Output of a DFT surrogate for materials that may not exist (not first-principles results):

Calculations on MgMo2O2(PO4)2 (space group P-1) with ML-HSE yield an estimated band gap of 1.34 eV.
Calculations on RbLiBeTe2 (space group I-4m2) with ML-HSE yield an estimated band gap of 2.79 eV.